# ML estimates for real and hypothetical materials (not calculations)

crystal; method; remark; barrier height for electrons going from the first layer to the second layer [eV]
SrxCa1−xHfO3 (x = 0.5)/lead titanate heterostructure, coherently strained to (001)-oriented LaAlO3; an ML model of a dielectric-dependent hybrid+SOC; this method failed a lab check; -2.43
yttrium indium oxide/KxAg1−xNbO3 (x = 0.5) heterostructure, coherently strained to (001)-oriented SrTiO3; an ML model of a dielectric-dependent hybrid+SOC; this method failed a lab check; -2.09
Ba0.5Sr0.5Sn0.5Ti0.5O3/PbTi0.5Ge0.5O3 on SrTiO3(001); an ML model of a dielectric-dependent hybrid+SOC; this method failed a lab check; -0.76
β-In0.25Ga1.75O3/β-AlGaO3 on β-Al0.25Ga1.75O3(−201); an ML model of a dielectric-dependent hybrid+SOC; this method failed a lab check; 0.92
BaxPb1−xZrO3 (x = 0.5)/barium stannate heterostructure, coherently strained to (001)-oriented Ba0.5Pb0.5SnO3; an ML model of a dielectric-dependent hybrid+SOC; this method failed a lab check; -2.20
strontium stannate/La0.5Y0.5Al0.25Sc0.75O3 heterostructure, coherently strained to (001)-oriented Ba0.5Pb0.5TiO3; an ML model of a dielectric-dependent hybrid+SOC; this method failed a lab check; 2.63
β-(AlxGa1−x)2O3 (x = 0.125)/β-Al1.25In0.25Ga0.5O3 heterostructure, coherently strained to (001)-oriented β-Al0.5Ga1.5O3; an ML model of a dielectric-dependent hybrid+SOC; this method failed a lab check; 0.45
PbZr0.75Sn0.25O3/K0.5Na0.5NbO3 on LaLuO3(001); an ML model of a dielectric-dependent hybrid+SOC; this method failed a lab check; -1.16